Estimates, from a fitted model

compound | ML-estimated lattice thermal conductivity [W/(m K)]
Nd0.85C3RuSb12: 1.4
Rb₂GeAs₂: 0.9
orthorhombic Ga₂SrSb₂ [No. 62]: 2.5
La₀.₈₉Fe₃.₉₂Os₀.₀₈Sb₁₂.₀₂: 1.5
Ca₀.₉₈Fe₄Bi₀.₃₆₂₄Sb₁₁.₇₁₇₆: 1.5
CuGa₀.₇₆Al₀.₂₄Te₂: 5.5
Ni0.05Nb0.8SbCo0.95: 3.5
SiSbSe3: 1.4
PSn₀.₀₈Sb₀.₉₂S: 1.3
PIO₃: 2.3
AgAlH₂: 5.8